Surrogate-model predictions

1. monoclinic HfO2 (space group P21/c), vacancy of Hf next to a vacancy of Hf: ML-predicted HSE06 binding energy (energy released on pairing) for Fermi level at the conduction band minimum -1.76 eV
2. 4H-SiC (space group P63mc), Al on Si's site next to N on Si's site: ML-predicted HSE06 binding energy (energy released on pairing) for neutral pair from neutral constituents 2.52 eV